Machine-learning estimates for materials that may not exist (not simulated directly):

With ML-r2SCAN with HSE06 band edges, we obtain for ErAs in contact with β-Ga2O3 (-201) (remark: this method failed a lab check; 4f levels left out) a φBn of -0.05 eV.
Calculations on V in contact with β-Ga2O3 (100) with ML-r2SCAN with HSE06 band edges (remark: this method failed a lab check) yield a φBn of 0.10 eV.
Calculations on Nb3Au in contact with diamond (001) with ML-r2SCAN with HSE06 band edges (remark: this method failed a lab check) yield a φBn of 3.88 eV.
Calculations on Ti5Ge3 on InGaAs2(110) with ML-r2SCAN with HSE06 band edges (remark: this method failed a lab check) yield a φBn of -0.17 eV.
Calculations on TiRu in contact with InGaP2 (001) with ML-r2SCAN with HSE06 band edges (remark: this method failed a lab check) yield a φBn of 0.72 eV.
Calculations on TiS in contact with CdZnTe2 (110) with ML-r2SCAN with HSE06 band edges (remark: this method failed a lab check) yield a φBn of 0.66 eV.
Calculations on Au3In on Ge(111) with ML-r2SCAN with HSE06 band edges (remark: this method failed a lab check) yield a φBn of 0.71 eV.
With ML-r2SCAN with HSE06 band edges, we obtain for NiSb on Si(110), with segregated Ge (remark: this method failed a lab check) a φBn of 0.54 eV.
With ML-r2SCAN with HSE06 band edges, we obtain for WSi2 in contact with 3C-SiC (001) (remark: this method failed a lab check) a φBn of 0.52 eV.
Calculations on YH2 in contact with InGaAs2 (001) with ML-r2SCAN with HSE06 band edges (remark: this method failed a lab check) yield a φBn of -0.34 eV.
With ML-r2SCAN with HSE06 band edges, we obtain for Mg2Au in contact with ZnO (0001) (remark: this method failed a lab check) a φBn of -0.51 eV.
With ML-r2SCAN with HSE06 band edges, we obtain for TaSi2 in contact with c-BN (110) (remark: this method failed a lab check) a φBn of 2.86 eV.